Learned estimates of DFT results for possibly hypothetical materials (not calculations).

an ML model of a dielectric-dependent hybrid with spin–orbit coupling run on β-(InxGa1−x)2O3 (x = 0.125)/β-(AlxGa1−x)2O3 (x = 0.375) heterostructure on a (−201) β-AlGaO3 substrate (remark: this method failed a lab check) finished: conduction band offset ΔEc (positive if lower in β-In0.25Ga1.75O3) = 0.73 eV
an ML model of a dielectric-dependent hybrid with spin–orbit coupling run on PbTiO3/K0.5Ag0.5Ta0.75Sb0.25O3 heterostructure on a (001) KNb0.5Sb0.5O3 substrate (remark: this method failed a lab check) finished: conduction band offset ΔEc (positive if lower in PbTiO3) = 0.35 eV